A fitted model's guesses for known or invented materials (not calculations):

According to ML-DFT (r2SCAN), CdAlPTe(11-20) surface (R3m, rhombohedral) has an IP of 5.39 eV.